A machine-learned model estimated all of the following values to approximate the stated functional; they are not calculations or measurements. Some random noise has been added.

With ML-estimated r2SCAN, the segregation energy (energy change on moving the dopant from inside the semiconductor to its most stable interface site) for the W interstitial where La meets Si(111) (remark: an idealized interface) is about -2.3 eV.
The table lists the ML-estimated r2SCAN minimum segregation energy (interface minus semiconductor interior, at the most favourable site) for substitutional S on the Si site at the interface of Si(111) with an overlayer of Sb (remark: an idealized interface) as -1.4 eV.
For an interstitial W atom sitting between the NiSi2 film and the Si(110) surface (remark: an idealized interface), we find the ML-estimated r2SCAN segregation energy per dopant atom to be -2.4 eV.
Estimated dopant segregation energy (positive if the dopant prefers the semiconductor interior to every interface site) for a substitutional Sb atom at the interface that Si(001) forms with RhSi (remark: an idealized interface) (ML-estimated r2SCAN): -0.9 eV.
The ML-estimated r2SCAN value of the energy of segregation (dopant at the optimal interface site minus dopant in the semiconductor) for interstitial Al sitting between the Na film and the Ge(111) surface (remark: an idealized interface) is -2.8 eV.
Turning to Zr at an interstitial site placed at the V-on-Si(110) interface (remark: an idealized interface), the ML-estimated r2SCAN segregation energy (negative when the best interface site is more stable than a site inside the semiconductor) amounts to about -3.0 eV.
In this work, the segregation energy (energy change on moving the dopant from inside the semiconductor to its most stable interface site) for an interstitial B atom at the Si(111) face beneath a layer of Zr2Cu (relaxed from COD 1524981) (remark: an idealized interface) at the ML-estimated r2SCAN level is -3.74 eV.
The short answer is that the ML-estimated r2SCAN segregation energy for one Cl atom in an interstitial position where amorphous Ti0.8Si0.2O2 meets SiGe(001) (remark: an idealized interface; a learned potential made the glass) is about -2.03 eV.
The value we adopt for the ML-estimated r2SCAN dopant segregation energy (positive if the dopant prefers the semiconductor interior to every interface site) of B at an interstitial site at the interface of SiGe(110) with an overlayer of La (remark: an idealized interface) is -3.9 eV.
For substitutional C at the interface of La on Ge(110) (remark: an idealized interface), the ML-estimated r2SCAN interfacial segregation energy (energy at the preferred interface site, taking the semiconductor interior as zero) is about -0.8 eV.
The ML-estimated r2SCAN interface segregation energy (lowest-energy interface site minus semiconductor bulk site) for In at a site normally held by Ge at the interface of AuGa (relaxed from COD 9008926) on Ge(110) (remark: an idealized interface) is about -0.2 eV.
Result for S occupying one Ge site at the interface between amorphous Lu2O3 and Ge(001) (remark: an idealized interface; a learned potential made the glass), ML-estimated r2SCAN level, energy of segregation (dopant at the optimal interface site minus dopant in the semiconductor): -0.45 eV.
Going by ML-estimated r2SCAN, the energy of segregation (dopant at the optimal interface site minus dopant in the semiconductor) for substitutional Zn at the Ge(001) face beneath a layer of Hf (hcp) (remark: an idealized interface) should be -1.3 eV.
Modelling a substitutional Mg atom at the junction of Cu and Si(111) (remark: an idealized interface) with ML-estimated r2SCAN, one finds that the best-site segregation energy is about -3.2 eV.
